Estimated by a model fitted to DFT

| formula | case | theory | remark | transition level for 0/-2 relative to the VBM [eV] |
|---|---|---|---|---|
| ferroelectric orthorhombic HfO2 | Ba_Hf-Si_Hf complex | ML-estimated HSE06 | shallow levels aren't counted | 1.84 |